Neural-network predictions for materials that may not exist:

According to ML-r²SCAN, Rh6YAl (space group #123) has a Drude plasma energy ħΩ_p of 4.68 eV. According to ML-r²SCAN, Rh4Os3Sc (space group #63) has a Drude plasma energy ħΩ_p of 4.70 eV. According to ML-r²SCAN, Co2ZrY2 (space group #127) has a Drude plasma energy ħΩ_p of 2.08 eV. According to ML-r²SCAN, Pd14VMg (space group #123) has a Drude plasma energy ħΩ_p of 3.94 eV. According to ML-r²SCAN, Ni2TiSc2La2P3 (space group #139) has a Drude plasma energy ħΩ_p of 2.46 eV. At the ML-r²SCAN level, Ca6Al4SbAs3Pd8 (space group P-3m1) shows a Drude plasma energy ħΩ_p of 3.52 eV. According to ML-r²SCAN, MgIrCuSn (space group F-43m) has a Drude plasma energy ħΩ_p of 6.81 eV. At the ML-r²SCAN level, Y4Zn6Sn3BiRh (space group P21) shows a Drude plasma energy ħΩ_p of 2.13 eV. According to ML-r²SCAN, Ga4Co3 (space group #229) has a Drude plasma energy ħΩ_p of 3.68 eV. According to ML-r²SCAN, ZnRuNiMo (space group #99) has a Drude plasma energy ħΩ_p of 4.35 eV. According to ML-r²SCAN, Ti7Zr2La4TeN13 (space group #65) has a Drude plasma energy ħΩ_p of 2.77 eV. According to ML-r²SCAN, Rh2Ir2Mo (space group #42) has a Drude plasma energy ħΩ_p of 5.45 eV. According to ML-r²SCAN, Si2SrZn6 (space group #116) has a Drude plasma energy ħΩ_p of 4.65 eV. According to ML-r²SCAN, Sn7Ir2 (space group #12) has a Drude plasma energy ħΩ_p of 3.29 eV. At the ML-r²SCAN level, Au8MgGe2 (space group #12) shows a Drude plasma energy ħΩ_p of 5.16 eV. At the ML-r²SCAN level, CoV2P (space group #11) shows a Drude plasma energy ħΩ_p of 2.53 eV. At the ML-r²SCAN level, La2FAgAl4 (space group Amm2) shows a Drude plasma energy ħΩ_p of 2.37 eV. At the ML-r²SCAN level, Au2Ta2Ni5 (space group #2) shows a Drude plasma energy ħΩ_p of 2.94 eV. At the ML-r²SCAN level, Nb3TaB8 (space group #156) shows a Drude plasma energy ħΩ_p of 6.37 eV. According to ML-r2SCAN+rVV10, La8Sb4PPt3 (space group #123) has a Drude plasma energy ħΩ_p of 2.36 eV. At the ML-r²SCAN level, In2Mg5Se (space group #140) shows a Drude plasma energy ħΩ_p of 4.39 eV. At the ML-r²SCAN level, CoCrV3B4 (space group #8) shows a Drude plasma energy ħΩ_p of 2.61 eV. At the ML-r²SCAN level, Sn4Al2In (space group #44) shows a Drude plasma energy ħΩ_p of 6.24 eV. At the ML-r²SCAN level, SnMoSb (space group #70) shows a Drude plasma energy ħΩ_p of 2.78 eV.